Machine-learning estimates for known or invented materials (not first-principles results):

Compound  Theory  Remark  Static dielectric constant
amorphous Te90W10 oxide  ML-r2SCAN meta-GGA  a learned potential made the glass  25.5
a-La2O3–Sc2O3 (59 mol% La2O3, 41 mol% Sc2O3)  ML-r2SCAN meta-GGA  a learned potential made the glass  24.3
a-La0.47Hf0.33Zr0.14Si0.06O1.33N0.29  ML-r2SCAN meta-GGA  a learned potential made the glass  23.1
amorphous Si57Ti38O5 at 2.463 g/cm³  ML-r2SCAN meta-GGA  a learned potential made the glass  18.4
a-(Al2O3)0.266(SiO2)0.481(TeO2)0.253  ML-r2SCAN meta-GGA  a learned potential made the glass  7.10
a-(SiO2)0.725(ZrO2)0.238(B2O3)0.036  ML-r2SCAN meta-GGA  a learned potential made the glass  5.89
a-Ge18Se32S50 (at.%)  ML-r2SCAN meta-GGA  a learned potential made the glass  6.06
amorphous Hf57Al23Zr13La7 oxynitride with 34% N  ML-r2SCAN meta-GGA  a learned potential made the glass  21.0
amorphous Hf67Ba33 oxide  ML-r2SCAN meta-GGA  a learned potential made the glass  16.2
a-In69B18C7N6 (at.%, 2.080 g/cm3)  ML-r2SCAN meta-GGA  a learned potential made the glass  21.3
a-SiO2–Li2O–B2O3 (90.1 mol% SiO2, 6 mol% Li2O, 3.8 mol% B2O3)  ML-r2SCAN meta-GGA  a learned potential made the glass  4.25
amorphous Al56Lu44 oxide  ML-r2SCAN meta-GGA  a learned potential made the glass  11.4
a-(ZnO)0.655(Ga2O3)0.149(WO3)0.195  ML-r2SCAN meta-GGA  a learned potential made the glass  12.7
amorphous Ti53Al33Pb14 oxide  ML-r2SCAN meta-GGA  a learned potential made the glass  20.6
a-Ag37Li27Sb13Te23 (at.%)  ML-r2SCAN meta-GGA  a learned potential made the glass  21.9
a-Si0.4Mg0.37La0.23O0.85N0.44  ML-r2SCAN meta-GGA  a learned potential made the glass  13.7